1. Hf(0001) on LiF(001) (rock salt structure): ML-r2SCAN+rVV10 (remark: this method failed a lab check) ideal work of separation (W_sep) 0.41 J m-2
2. Cu3Au (111)/C (001) (diamond type) interface: ML-r2SCAN+rVV10 (remark: this method failed a lab check) ideal work of separation (W_sep) 2.71 J m-2
3. Tl (0001)/orthorhombic perovskite-type YAlO3 (100) interface: ML-r2SCAN+rVV10 (remark: this method failed a lab check) ideal work of separation (W_sep) 0.61 J m-2
4. CuAu(101) on Ca-ended CaZrO3(010) (orthorhombic perovskite structure): ML-r2SCAN+rVV10 (remark: this method failed a lab check) ideal work of separation (W_sep) 0.98 J m-2
5. Pt(111) on Ta-ended Ta2N(10−11) (ε-Fe2N structure): ML-r2SCAN+rVV10 (remark: this method failed a lab check) ideal work of separation (W_sep) 5.73 J m-2
6. Os (0001)/rock salt-type MgO (001) interface: ML-r2SCAN+rVV10 (remark: this method failed a lab check) ideal work of separation (W_sep) 0.82 J m-2
7. La (111)/Si3N4 (10−10) (β-silicon nitride type) interface: ML-r2SCAN+rVV10 (remark: this method failed a lab check) ideal work of separation (W_sep) 3.20 J m-2
8. Pb (001)/B-terminated aluminium diboride-type ZrB2 (0001) interface: ML-r2SCAN+rVV10 (remark: this method failed a lab check) ideal work of separation (W_sep) 2.16 J m-2
9. Os (0001)/cubic perovskite-type SrVO3 (110) interface: ML-r2SCAN+rVV10 (remark: this method failed a lab check) ideal work of separation (W_sep) 1.55 J m-2
10. Cd (0001)/CrB-type VB (111) interface: ML-r2SCAN+rVV10 (remark: this method failed a lab check) ideal work of separation (W_sep) 1.92 J m-2
11. Au (001)/orthorhombic perovskite-type CaZrO3 (001) interface: ML-r2SCAN+rVV10 (remark: this method failed a lab check) ideal work of separation (W_sep) 0.92 J m-2
12. Bi(0001) on LaOBr(001) (matlockite structure): ML-r2SCAN+rVV10 (remark: this method failed a lab check) ideal work of separation (W_sep) 0.22 J m-2
13. Co (0001)/N-terminated δ-MoN-type MoN (11−20) interface: ML-r2SCAN+rVV10 (remark: this method failed a lab check) ideal work of separation (W_sep) 2.40 J m-2
14. Bi (0001)/MnP-type PdSi (011) interface: ML-r2SCAN+rVV10 (remark: this method failed a lab check) ideal work of separation (W_sep) 0.92 J m-2
15. Au (001)/TiAl-terminated antiperovskite-type Ti3AlN (001) interface: ML-r2SCAN+rVV10 (remark: this method failed a lab check) ideal work of separation (W_sep) 3.54 J m-2
16. CoAl (110)/cubic perovskite-type SrMoO3 (110) interface: ML-r2SCAN+rVV10 (remark: this method failed a lab check) ideal work of separation (W_sep) 2.07 J m-2